{"compound": "rhombohedral Mn6Cu8Zn", "space_group": "R-3, no. 148", "method": "ML-r²SCAN", "plasma frequency [eV]": 4.03}
{"compound": "monoclinic Rh5Mg", "space_group": "Cm, no. 8", "method": "ML-r²SCAN", "plasma frequency [eV]": 4.47}
{"compound": "orthorhombic In3LaCa2", "space_group": "Cmmm, no. 65", "method": "ML-r²SCAN", "plasma frequency [eV]": 3.84}
{"compound": "hexagonal Cu3Zr6Si2B", "space_group": "P-6m2, no. 187", "method": "ML-r²SCAN", "plasma frequency [eV]": 2.60}
{"compound": "orthorhombic Ga2Al4Yb3Sr3", "space_group": "Cmcm, no. 63", "method": "ML-r²SCAN", "plasma frequency [eV]": 1.71}
{"compound": "orthorhombic Zn4PdBa", "space_group": "Pmma, no. 51", "method": "ML-r2SCAN, from the Fermi surface", "mean plasma frequency [eV]": 4.34}
{"compound": "Zn3Cu2Ni4Au3", "space_group": "R3m", "method": "ML-r²SCAN", "plasma energy in r2SCAN [eV]": 5.48}
{"compound": "tetragonal InHf", "space_group": "P4/mmm, no. 123", "method": "ML-r2SCAN, from the Fermi surface", "mean plasma frequency [eV]": 5.34}